At the ML-r2SCAN+rVV10 with HSE06 band edges level, single-layer SnS in contact with PdTe₂ (remark: this method failed a lab check) shows an electron injection barrier of 1.3 eV.
According to ML-r2SCAN+rVV10 with HSE06 band edges, single-layer MoSe₂ in contact with PdTe₂ (remark: this method failed a lab check) has an electron injection barrier of 0.9 eV.
According to ML-r2SCAN+rVV10 with HSE06 band edges, monolayer Bi2Te3 on ZrC(100) (remark: this method failed a lab check) has an electron injection barrier of -0.8 eV.
At the ML-r2SCAN+rVV10 with HSE06 band edges level, single-layer Bi₂Te₃ in contact with NbN (100) (remark: this method failed a lab check) shows an electron injection barrier of -0.9 eV.